Rough figures, taken from calculations and perturbed at random

With approximate HSE, we obtain for the O–C complex (O(N)–C(Ga)) in gallium nitride a transition level ε(2+/+) measured down from the CBM of 0.57 eV.

With approximate HSE, we obtain for the Li–Pt complex (Li(i)–Pt(Si)) in silicon a complex binding energy (> 0 is attractive) for Pt(Si)^{0} + Li(i)^{+} ⇌ (Pt(Si)–Li(i))^{+} of 0.07 eV.

Calculations on the vacancy–Cl complex (V(C)–Cl(C)) in 4H-silicon carbide with approximate HSE (remark: Cl_C–v_C(-1) has rearranged away from the named sites) yield a complex binding energy (> 0 is attractive) for Cl(C)^{0} + V(C)^{-} ⇌ (Cl(C)–V(C))^{-} of 3.23 eV.

Calculations on Ca on Zr's site next to N on O's site in monoclinic ZrO2 in P21/c with approximate HSE yield a transition level ε(3+/2+) measured from the VBM of 1.17 eV.

Calculations on H interstitial migration in alumina in C2/m (θ-phase, 1- charge state) with approximate r²SCAN yield a migration energy (E_m) parallel to [0 1 0] of 1.68 eV.